copper scandium gallium oxide Cu2ScGaO4 [P-3m1, #164], hydrogen interstitial defect
functional: ML-r2SCAN with HSE06 band edges
remark: further charges may be stable
E(+1/0) - E_VBM: 1.1 eV

Li4Mn8Sr3CrO16 [P-4m2]
functional: ML-r2SCAN+U
formation energy: -2.3 eV per atom

Al4MgSiTe9As12 [I-42d, #122], (116) slab
functional: ML-r2SCAN+rVV10
IP: 5.1 eV

t-ZrO2(100) on top of orthorhombic Pd3S(110)
functional: ML-r2SCAN+rVV10
remark: this method failed a lab check
work of separation (WoS): 1.5 J/m²

lanthanum palladium boride La3Pd4B4 [Immm, #71]
functional: ML-r²SCAN
modulus of elasticity in shear: 35 GPa

GeSi2O6 [C2/c, #15], aluminum atom occupying a silicon lattice site
functional: ML-r2SCAN with HSE06 band edges
remark: further charges may be stable
E(0/−1) - E_VBM: 2.3 eV

barium niobium oxide Ba4Nb2O9 [P6_3/m, #176]
functional: ML-r2SCANh
remark: without LO-TO splitting
highest optical phonon frequency at Γ: 805 cm⁻¹

rhombohedral NaHoS2(10-14) on top of tetragonal CuGaS2(101)
functional: ML-r2SCAN+rVV10
remark: this method failed a lab check
work of separation (WoS): 0.6 J/m²

Ti8Sc6ZnMgN16 [Pmm2, #25]
functional: ML-r²SCAN
formation energy: -1.9 eV per atom

Sr-Zn-In-Ga compound Sr6Zn4In2Ga3 [P4/nmm, #129]
functional: ML-r²SCAN
modulus of elasticity in shear: 22 GPa

silver hafnium telluride Ag2HfTe3 [C2/m, #12]
functional: ML-r²SCAN
estimated bandgap: 0.8 eV

Cs(NH3)NH2 [Pnma]
functional: ML-r²SCAN
electron band mass: 0.4 m_0